Estimates for ideal, clean interfaces

At the ML-r2SCAN+rVV10 level, the Ir(001)/TiSi$_2$(111) (C49 structure) interface (remark: this method has passed no lab check, and failed one on pairs that react) shows an interfacial cleavage energy of 4.74 J/m².

At the ML-r2SCAN+rVV10 level, hexagonal Er(0001)/hexagonal Os(0001) shows a work of separation (WoS) of 4.38 J/m².

According to ML-r2SCAN+rVV10, cubic ZnGa$_2$O$_4$(111)/trigonal Ba$_5$Nb$_4$O$_{15}$(0001) has a work of separation (WoS) of 2.15 J/m².

At the ML-r2SCAN+rVV10 level, the Li(110)/HfSi$_2$(111) (C49 type) interface (remark: this method has passed no lab check, and failed one on pairs that react) shows an interfacial cleavage energy of 2.06 J/m².

According to ML-r2SCAN+rVV10, cubic HfRu(110)/hexagonal BaAg$_5$(0001) has a work of separation (WoS) of 2.55 J/m².

According to ML-r2SCAN+rVV10, cubic Mo(110)/monoclinic Nb$_6$C$_5$(11$\bar{1}$) has a work of separation (WoS) of 4.09 J/m².

At the ML-r2SCAN+rVV10 level, cubic LaRh$_2$(100)/hexagonal Ti(0001) shows a work of separation (WoS) of 4.25 J/m².

At the ML-r2SCAN+rVV10 level, tetragonal In(101)/rhombohedral TlBiTe$_2$(0001) (remark: this method failed a lab check: work of separation) shows a work of separation (WoS) of 0.53 J/m².

According to ML-r2SCAN+rVV10, orthorhombic Cu$_3$Sn(001)/cubic CuCl(100) (remark: this method failed a lab check: work of separation) has a work of separation (WoS) of 0.97 J/m².

At the ML-r2SCAN+rVV10 level, Fm-3m Ag(110) on P-3m1 Nd2O2Se(0001) (remark: this method failed a lab check: work of separation) shows a work of separation (WoS) of 0.86 J/m².

At the ML-r2SCAN+rVV10 level, cubic ThRh$_3$(100)/tetragonal In(110) shows a work of separation (WoS) of 4.04 J/m².

At the ML-r2SCAN+rVV10 level, hexagonal Ta$_2$GaC(0001)/cubic HfW$_2$(100) shows a work of separation (WoS) of 5.09 J/m².

At the ML-r2SCAN+rVV10 level, cubic NbIr$_3$(111)/rhombohedral Ba$_3$V$_2$O$_8$(0001) (remark: this method failed a lab check: work of separation) shows a work of separation (WoS) of 1.02 J/m².

According to ML-r2SCAN+rVV10, Pnnm CaCl2(010) on I4/mmm Ca4Sb2O(001) has a work of separation (WoS) of 0.27 J/m².

According to ML-r2SCAN+rVV10, P4/mmm CuAu(101) on Fdd2 Ba3P4(100) (remark: this method failed a lab check: work of separation) has a work of separation (WoS) of 1.41 J/m².

At the ML-r2SCAN+rVV10 level, cubic GaAs(100)/orthorhombic Bi$_2$MoO$_6$(100) shows a work of separation (WoS) of 0.9 J/m².

According to ML-r2SCAN+rVV10, cubic Au(100)/trigonal La$_2$O$_2$S(0001) (remark: this method failed a lab check: work of separation) has a work of separation (WoS) of 0.85 J/m².

According to ML-r2SCAN+rVV10, Fm-3m Ni(110) on F-43m InP(100) (remark: this method failed a lab check: work of separation) has a work of separation (WoS) of 3.14 J/m².

At the ML-r2SCAN+rVV10 level, cubic Cr(100)/orthorhombic Sr$_3$As$_4$(110) (remark: this method failed a lab check: work of separation) shows a work of separation (WoS) of 2.17 J/m².

At the ML-r2SCAN+rVV10 level, orthorhombic ZrPtGe(101)/hexagonal VB$_2$(10$\bar{1}$1) shows a work of separation (WoS) of 2.83 J/m².

According to ML-r2SCAN+rVV10, Ni(111) on Mo2C(110) (ζ-Fe2N structure) (remark: this method has passed no lab check, and failed one on pairs that react) has an interfacial cleavage energy of 3.94 J/m².

At the ML-r2SCAN+rVV10 level, Fm-3m ErAs(100) on Immm Nb3B4(001) shows a work of separation (WoS) of 2.45 J/m².

At the ML-r2SCAN+rVV10 level, Im-3m W(100) on Fm-3m Ag(111) shows a work of separation (WoS) of 3.04 J/m².

At the ML-r2SCAN+rVV10 level, Pm-3m HoRh(100) on P4/nmm Ta2Se(001) shows a work of separation (WoS) of 1.94 J/m².

According to ML-r2SCAN+rVV10, I-42d CuInS2(110) on Fm-3m KCl(110) has a work of separation (WoS) of 0.44 J/m².

At the ML-r2SCAN+rVV10 level, tetragonal Ba$_2$Nb$_5$O$_9$(001)/cubic PbS(100) (remark: this method failed a lab check: work of separation) shows a work of separation (WoS) of 1.3 J/m².

At the ML-r2SCAN+rVV10 level, the Sb(0001)/HfC(001) (rock salt type) interface (remark: this method has passed no lab check, and failed one on pairs that react) shows an interfacial cleavage energy of 0.79 J/m².

At the ML-r2SCAN+rVV10 level, F-43m GaAs(100) on I4mm Pb2ZrTiO6(110) [perovskite (100)] shows a work of separation (WoS) of 1.27 J/m².

According to ML-r2SCAN+rVV10, tetragonal RuO$_2$(101)/trigonal MgBe$_2$N$_2$(10$\bar{1}$1) (remark: this method failed a lab check: work of separation) has a work of separation (WoS) of 1.51 J/m².

At the ML-r2SCAN+rVV10 level, monoclinic Bi$_2$In$_4$S$_9$(001)/cubic GaSb(110) shows a work of separation (WoS) of 0.72 J/m².

At the ML-r2SCAN+rVV10 level, cubic HoAs(100)/cubic Ag(111) shows a work of separation (WoS) of 1.35 J/m².

At the ML-r2SCAN+rVV10 level, I4/mcm W5Si3(100) on P213 PdGa(100) shows a work of separation (WoS) of 2.76 J/m².